# Estimates from a network trained on simulations for materials that may not exist

Q: What does ML-r²SCAN give for rhombohedral Ga₃Na₃Se₂O₁₂ (R3̄c)?
A: The cohesive energy per atom is 4.09 eV per atom.

Q: What does ML-r²SCAN give for monoclinic Mo₅C₂ (Cm)?
A: The cohesive energy per atom is 6.28 eV per atom.

Q: What does ML-r²SCAN give for monoclinic Cu₁₆K₄As₃PS₁₆ (P2₁)?
A: The cohesive energy per atom is 3.59 eV per atom.

Q: What does ML-r²SCAN give for Ba2AgSn (P21/m)?
A: The cohesive energy per atom is 3.05 eV per atom.

Task: estimate the ML-r²SCAN result for tetragonal GaRuBaP (P4/nmm).
Answer: cohesive energy per atom 4.38 eV per atom

Q: What does ML-r2SCAN+rVV10 give for tetragonal NbZnSb₂PdRu (I4₁/amd)?
A: The cohesive energy per atom is 4.46 eV per atom.

Task: estimate the ML-r²SCAN result for tetragonal Ga₂Mg₃ (P4/mbm).
Answer: cohesive energy per atom 2.28 eV per atom

Task: estimate the ML-r²SCAN result for trigonal ZnCdTeSe (P3m1).
Answer: cohesive energy per atom 2.50 eV per atom